A fitted model's guesses for real and hypothetical materials (not calculations).

We ran ML-HSE06+SOC on the InAs/Al0.375Ga0.625As0.375Sb0.625 heterojunction on a (110) InAs substrate (remark: this method failed a lab check) and found that its hole barrier from the first layer into the second is -0.35 eV. When the GaSb/GaAs heterojunction on a (001) InP substrate is calculated with ML-HSE06+SOC (remark: this method failed a lab check), the hole barrier from the first layer into the second is 0.67 eV. When the GaAs1−xPx (x = 0.0625)/In0.375Al0.375Ga0.25P heterojunction on a (001) InP substrate is calculated with ML-HSE06+SOC (remark: this method failed a lab check), the hole barrier from the first layer into the second is 0.57 eV. When the In0.3125Al0.5Ga0.1875As/In0.5Al0.5As0.5625Sb0.4375 heterojunction on a (001) InP substrate is calculated with ML-HSE06+SOC (remark: this method failed a lab check), the hole barrier from the first layer into the second is -0.51 eV. When the InP/ZnxMg1−xSe (x = 0.6875) heterojunction on a (001) GaP substrate is calculated with ML-HSE06+SOC (remark: this method failed a lab check), the hole barrier from the first layer into the second is 0.82 eV. When the InxAl1−xAs (x = 0.4375)/GaP1−xSbx (x = 0.4375) heterojunction on a (001) Si0.25Ge0.75 substrate is calculated with ML-HSE06+SOC (remark: this method failed a lab check), the hole barrier from the first layer into the second is -0.50 eV. When the Hg0.375Cd0.125Mg0.5Te/HgxMg1−xTe (x = 0.1875) heterojunction on a (001) CdS0.1875Te0.8125 substrate is calculated with ML-HSE06+SOC (remark: this method failed a lab check), the hole barrier from the first layer into the second is 0.32 eV. When the InxGa1−xAs (x = 0.3125)/In0.4375Al0.5Ga0.0625As0.6875P0.3125 heterojunction on a (001) In0.5625Ga0.4375As substrate is calculated with ML-HSE06+SOC (remark: this method failed a lab check), the hole barrier from the first layer into the second is 0.39 eV. When the InxGa1−xAs (x = 0.625)/AlP heterojunction on a (110) Al0.375Ga0.625P substrate is calculated with ML-HSE06+SOC (remark: this method failed a lab check), the hole barrier from the first layer into the second is 1.59 eV. When the ZnS/InxAl1−xAs (x = 0.125) heterojunction on a (110) InP substrate is calculated with ML-HSE06+SOC (remark: this method failed a lab check), the hole barrier from the first layer into the second is -0.83 eV. When the InxAl1−xP (x = 0.125)/AlAs1−xSbx (x = 0.1875) heterojunction on a (001) In0.25Ga0.75As substrate is calculated with ML-HSE06+SOC (remark: this method failed a lab check), the hole barrier from the first layer into the second is -0.49 eV. When the AlAs1−xSbx (x = 0.8125)/CdS1−xSex (x = 0.0625) heterojunction on a (110) InP substrate is calculated with ML-HSE06+SOC (remark: this method failed a lab check), the hole barrier from the first layer into the second is 1.80 eV. When the GaSb/AlP heterojunction on a (001) InP substrate is calculated with ML-HSE06+SOC (remark: this method failed a lab check), the hole barrier from the first layer into the second is 1.49 eV. We ran ML-HSE06+SOC on the In0.5625Ga0.4375As0.9375P0.0625/In0.4375Al0.0625Ga0.5As heterojunction on a (001) InAs substrate (remark: this method failed a lab check) and found that its hole barrier from the first layer into the second is -0.02 eV. We ran ML-HSE06+SOC on MgTe/Hg0.5Zn0.0625Cd0.4375Te on CdTe(001) (remark: this method failed a lab check) and found that its hole barrier from the first layer into the second is -0.90 eV. We ran ML-HSE06+SOC on the InxAl1−xSb (x = 0.75)/In0.75Al0.25As0.5P0.5 heterojunction on a (001) InP substrate (remark: this method failed a lab check) and found that its hole barrier from the first layer into the second is 1.31 eV. We ran ML-HSE06+SOC on the Si1−xGex (x = 0.84375)/Ge1−xSnx (x = 0.0625) heterojunction on a (110) Ge substrate (remark: this method failed a lab check) and found that its hole barrier from the first layer into the second is -0.25 eV. When the AlAs1−xSbx (x = 0.375)/Cd0.6875Mg0.3125S0.625Se0.375 heterojunction on a (110) InP substrate is calculated with ML-HSE06+SOC (remark: this method failed a lab check), the hole barrier from the first layer into the second is 1.54 eV. When the Al0.875Ga0.125As0.9375Sb0.0625/In0.875Ga0.125As0.375P0.625 heterojunction on a (001) InP substrate is calculated with ML-HSE06+SOC (remark: this method failed a lab check), the hole barrier from the first layer into the second is 0.00 eV. We ran ML-HSE06+SOC on the In0.125Ga0.875As0.125Sb0.875/In0.125Al0.0625Ga0.8125Sb heterojunction on a (001) InAs substrate (remark: this method failed a lab check) and found that its hole barrier from the first layer into the second is -0.06 eV. We ran ML-HSE06+SOC on the InAs1−xPx (x = 0.25)/InAs1−xPx (x = 0.75) heterojunction on a (001) InP substrate (remark: this method failed a lab check) and found that its hole barrier from the first layer into the second is 0.30 eV. We ran ML-HSE06+SOC on the InxGa1−xAs (x = 0.125)/In0.375Al0.3125Ga0.3125P heterojunction on a (001) GaAs substrate (remark: this method failed a lab check) and found that its hole barrier from the first layer into the second is 0.68 eV. When the Si1−xGex (x = 0.6875)/AlAs heterojunction on a (110) InAs substrate is calculated with ML-HSE06+SOC (remark: this method failed a lab check), the hole barrier from the first layer into the second is 0.86 eV. When the InxGa1−xAs (x = 0.875)/In0.6875Al0.0625Ga0.25As0.6875Sb0.3125 heterojunction on a (001) In0.5625Al0.4375As substrate is calculated with ML-HSE06+SOC (remark: this method failed a lab check), the hole barrier from the first layer into the second is -0.33 eV.